# Learned estimates of DFT results for known or invented materials

Be3Co2Bi2Mo3Ru5 in R-3m / ML-r²SCAN / plasma energy 2.4 eV
Ir2HfGa in P4/mmm / ML-r²SCAN / plasma energy 5.7 eV